Approximate values: calculated results with some random noise added.

Turning to substitutional P complexed with substitutional Sn in cubic C (Fd-3m), the approximate DFT-HSE06 metastable trap level Et − Ev (0/+) amounts to about 4.2 eV.
The approximate DFT-HSE06 metastable trap level Et − Ev (0/+) for Y-site Si complexed with the H interstitial in cubic Y2O3 (Ia-3) is 2.8 eV.
Within approximate PBE0, the metastable trap level Et − Ev (−/0) for O-site C complexed with Hf-site La in monoclinic ordered Hf0.5Zr0.5O2 (Pc, ordered alloy phase) comes to about 3.54 eV.
Approximate DFT-r2SCAN metastable trap level Et − Ev (3+/4+) for Zr-site Mg complexed with O-site N in monoclinic ZrO2: about -1.1 eV.
With the approximate DFT-r2SCAN functional, the metastable trap level Et − Ev (0/+) for Al on Hf's site next to C on O's site in HfZrO4 (Pc, an ordered alloy) works out to about 2.47 eV.
